ML estimates (not simulated directly):

tetragonal La2Si2Ni7IrPt in P4/mmm, tetragonal by ML-r²SCAN → DOS at the Fermi level 0.68 per eV per atom
Nb2PdPt6 in C2/m by ML-r²SCAN → DOS at the Fermi level 0.529 per eV per atom